At the ML-r²SCAN with HSE06 band edges level, Mg incorporated on the Zr sublattice (Mg<sub>Zr</sub>) in CaZrV<sub>2</sub>O<sub>8</sub> [I-4m2] (remark: further charges may be stable) shows an acceptor level (0/−1) below E<sub>c</sub> of 3.09 eV.
At the ML-HSE06 level, Se vacancy in CdZn3Se4 [P-4m2] (remark: further charges may be stable) shows an acceptor level (0/−1) below E<sub>c</sub> of 0.01 eV.
According to ML-DD-RSH-CAM, a vacancy on the P sublattice (VP) in Mg<sub>2</sub>Si<sub>2</sub>AsP<sub>3</sub> [C2] (remark: further charges may be stable) has an acceptor level (0/−1) below E<sub>c</sub> of 0.61 eV.
According to ML-r²SCAN+rVV10 with HSE06 band edges, C incorporated on the As sublattice (CAs) in Sr<sub>2</sub>CaAs<sub>2</sub> [R32] (remark: further charges may be stable) has an acceptor level (0/−1) below E<sub>c</sub> of 0.84 eV.
At the ML-r²SCAN with HSE06 band edges level, a B substitutional on Zn in ZnSiAs$_2$ [I$\bar{4}$2d, no. 122] (remark: further charges may be stable) shows an acceptor level (0/−1) below E<sub>c</sub> of 0.23 eV.
At the ML-r²SCAN with HSE06 band edges level, N on O's site in Sr4Nb2O9 [P-3c1] (remark: further charges may be stable) shows an acceptor level (0/−1) below E<sub>c</sub> of 3.26 eV.
According to ML-HSE06, Bi on Ge's site in AgGaGeS4 [I-4] (remark: further charges may be stable) has an acceptor level (0/−1) below E<sub>c</sub> of 1.75 eV.
At the ML-r²SCAN with HSE06 band edges level, vanadium incorporated on the Ge sublattice in Ge<sub>7</sub>Si<sub>9</sub> [Pm] (remark: further charges may be stable) shows an acceptor level (0/−1) below E<sub>c</sub> of 0.50 eV.
According to ML-HSE06, Ni incorporated on the Sn sublattice (NiSn) in ZrSnS<sub>3</sub> [Pnma] (remark: further charges may be stable) has an acceptor level (0/−1) below E<sub>c</sub> of 0.59 eV.
According to ML-r²SCAN with HSE06 band edges, P incorporated on the O sublattice (PO) in AgNO<sub>3</sub> [R3c] (remark: further charges may be stable) has an acceptor level (0/−1) below E<sub>c</sub> of 1.55 eV.
According to ML-r²SCAN+rVV10 with HSE06 band edges, Au on Ga's site in CdGa2S4 [C2/m] (remark: further charges may be stable) has an acceptor level (0/−1) below E<sub>c</sub> of 1.60 eV.
According to ML-HSE06, a vacancy on the C sublattice (VC) in C<sub>2</sub>H<sub>5</sub>Cd<sub>2</sub>N<sub>5</sub>O<sub>8</sub>S<sub>2</sub> [P-1] (remark: further charges may be stable) has an acceptor level (0/−1) below E<sub>c</sub> of 2.43 eV.